# Properties predicted by machine learning for known or invented materials (not simulated directly)

compound	space group	case	theory	result
rhombohedral KSmO₂	R-3m	300 K	ML-r2SCAN	phonon thermal conductivity of the isotopically pure crystal 7.1 W/(m·K)
B2TeSe2	P4/nmm	-	ML-r2SCAN+rVV10	direction-averaged phonon thermal conductivity of the isotopically pure crystal at 300 K from the Boltzmann transport equation with r2SCAN 21.3 W/(m·K)
rhombohedral AcMg₃P₃	R-3	300 K	ML-r2SCAN	phonon thermal conductivity of the isotopically pure crystal 4.4 W/(m·K)
tetragonal Ta₈Fe₁₂Ni₃IrW₂O₄₉	P4/nmm	300 K	ML-r2SCAN+U	phonon thermal conductivity of the isotopically pure crystal 6.3 W/(m·K)
Bi7MoPbBrO14	Cc	at 300 K	ML-r2SCAN	phonon thermal conductivity of the isotopically pure crystal 0.79 W/(m·K)
orthorhombic Li₄Tl₅In₅Te₈As₆	Cmc2₁	temperature: 300	ML-r2SCAN+rVV10	direction-averaged phonon thermal conductivity of the isotopically pure crystal at 300 K from the Boltzmann transport equation with r2SCAN 0.78 W/(m·K)
orthorhombic mercury tungstate (HgWO₄)	Pbcn	300 K	ML-r2SCAN	phonon thermal conductivity of the isotopically pure crystal 2.23 W/(m·K)
tetragonal Hf₂SnSiO₈	I-42m	temperature: 300	ML-r2SCAN	direction-averaged phonon thermal conductivity of the isotopically pure crystal at 300 K from the Boltzmann transport equation with r2SCAN 6.0 W/(m·K)